Surrogate-model predictions

* Pm-3m PrHg(100) on F-43m CdS(100): estimated r²SCAN+rVV10 (remark: this method failed a lab check: work of separation) work of separation W_sep 2.52 J m-2
* YbIn(100) [Pm-3m] covered by TaB(111) [Cmcm]: estimated r²SCAN+rVV10 work of separation W_sep 2.79 J m-2
* P4/mmm FePd(101) on P21/m ZrTe3(10-1): estimated r²SCAN+rVV10 work of separation W_sep 1.61 J m-2
* ScAl3(100) [Pm-3m] covered by MoSi2(101) [I4/mmm]: estimated r²SCAN+rVV10 work of separation W_sep 2.85 J m-2
* HfW2(100) [Fd-3m] covered by ThSe(100) [Fm-3m]: estimated r²SCAN+rVV10 work of separation W_sep 2.59 J m-2
* HgIn(01-12) [R-3m] covered by CoPt(100) [P4/mmm]: estimated r²SCAN+rVV10 work of separation W_sep 2.78 J m-2
* Fm-3m LaP(100) on R-3m Sb2Te2Se(0001): estimated r²SCAN+rVV10 work of separation W_sep 0.43 J m-2
* P-62m Pd2Si(0001) on R-3m KLaO2(0001): estimated r²SCAN+rVV10 (remark: this method failed a lab check: work of separation) work of separation W_sep 0.53 J m-2